K15Mg6Ga9Sn4O35 (P-1) by ML-r2SCAN meta-GGA → electronic dielectric permittivity ε_el (r2SCAN meta-GGA) 3.06
ordered MoTe₀.₅Se₀.₅S (P3m1, #156) by ML-r2SCAN+rVV10 (remark: without LO-TO splitting) → highest optical phonon frequency at Γ 435 cm-1
zinc oxide (101̄0) with a Ti₂AlN overlayer by ML-r2SCAN with HSE06 band edges (remark: this method failed a lab check) → n-SBH -0.28 eV
La21Al9W (P2/m), (111) surface by ML-r2SCAN meta-GGA → γ_surf 0.89 J m⁻²
amorphous GeSbTeSe (atomic ratio Ge:Sb:Te:Se = 25:20:4:51) by ML-HSE06 hybrid DFT (remark: a learned potential made the glass) → estimated bandgap without tail states 1.80 eV
Cu5 Ir6 O25 Os4 (P2₁, #4) by ML-r2SCAN meta-GGA → enthalpy of formation -0.91 eV per atom
gold(100) [Fm3̄m] on a sodium yttrium sulfide (101̄4) [R3̄m] substrate by ML-r2SCAN+rVV10 (remark: this method failed a lab check) → work of separation 0.98 J m⁻²
CdC₇H₂O₆·3H₂O (P1, #1) by ML-r2SCAN meta-GGA → estimated VBM–CBM gap 3.20 eV
ML titanium trisulfide/aluminum(100) by ML-r2SCAN+rVV10 with HSE06 band edges (remark: this method failed a lab check) → n-SBH 0.10 eV
Al2 Co1 Hf2 Ni1 Ti2 (P4̄m2, #115) by ML-r2SCAN meta-GGA → shear modulus of elasticity 70 GPa
hafnium oxide with a Bi₃Nb overlayer by ML-r2SCAN meta-GGA (remark: a learned potential made the glass; this method failed a lab check) → effective work function 4.35 eV
amorphous Al–B–O–N (25.7 at.% Al, 18.6 at.% B, 34 at.% O and 21.7 at.% N) by ML-r2SCAN with HSE06's shift (remark: a learned potential made the glass; this method failed a lab check) → estimated E_g (Tauc) 5.07 eV